Estimates from a network trained on simulations for materials that may not exist:

With ML-r2SCAN, we obtain for a neutral O vacancy in LuLa₃O₆ (R3̄, rhombohedral) (under oxygen-rich conditions) a formation enthalpy of 6.82 eV.
With ML-r2SCAN with HSE06 band edges, we obtain for scandium trialuminide/H-terminated diamond(001) (remark: this method failed a lab check) an electron barrier height of 4.77 eV.
With ML-r2SCAN+rVV10 with HSE06 band edges, we obtain for lanthanum(0001) (P6₃/mmc) on a boron phosphide (110) (F4̄3m) substrate (remark: this method failed a lab check) an electron barrier height of 1.25 eV.
Calculations on amorphous Ti50Si33Mg17 oxide with ML-r2SCAN+rVV10 (remark: a learned potential made the glass) yield a formation energy per atom (E_form) of -3.13 eV atom⁻¹.
Calculations on Rh₃Te₂/zinc oxide (101̄0) with ML-r2SCAN with HSE06 band edges (remark: this method failed a lab check) yield an electron barrier height of 0.39 eV.
With ML-r2SCAN with HSE06 band edges, we obtain for Br incorporated on the S sublattice in arsenopyrite iron sulfarsenide (remark: further charges may be stable) a donor level (1+/0) above Ev of 0.71 eV.
Calculations on Sn₃CoZr₃S₂ (P6̄2m, hexagonal) with ML-r2SCAN yield a shear modulus G of 43.2 GPa.
Calculations on monolayer tin diselenide supported on iridium oxide (110) with ML-r2SCAN+rVV10 yield a work of separation without relaxation of 0.70 J/m².
With ML-r2SCAN, we obtain for Ba at infinite dilution in fcc copper an enthalpy of solution from the pure element of 4.31 eV.
Calculations on the junction between β-Al₀.₂₅In₀.₅Ga₁.₂₅O₃ and β-Ga₁.₇₅Al₀.₂₅O₃ (substrate: β-Ga₂O₃(001)) with an ML model of a dielectric-dependent hybrid + SOC (remark: this method failed a lab check) yield a valence-band edge of the first layer above that of the second layer of 0.18 eV.
With ML-r2SCAN+rVV10, we obtain for Cs2Ba3Nd2GeTe12 (C2/c) a formation enthalpy of -1.34 eV atom⁻¹.
With ML-r2SCAN+rVV10 with HSE06 band edges, we obtain for CuZn(110) on potassium magnesium fluoride (110) an electron barrier height of 3.46 eV.
Calculations on Ti₂Cu₃/silicon(111) with ML-r2SCAN with HSE06 band edges (remark: this method failed a lab check) yield an electron barrier height of 0.33 eV.
Calculations on PdNa₂O₃ (P6₃/mcm, hexagonal) with ML-r2SCAN yield an effective mass of a hole (m*h) of 3.6 mₑ.
Calculations on the (100) surface of MgNi2Ta (Fm-3m) with ML-r2SCAN yield an electron work function of 4.29 eV.
With ML-r2SCAN+rVV10, we obtain for Cr(110) on VC(110) (rock salt structure) (remark: this method failed a lab check) a work of separation of 5.03 J/m².